These calculated values have been blurred a little, so none is exact

{"formula": "4H-SiC", "case": "As_Si-Mg_Si complex", "xc": "approximate HSE06", "binding energy (positive if they attract) (Fermi level at mid-gap) [eV]": 0.67}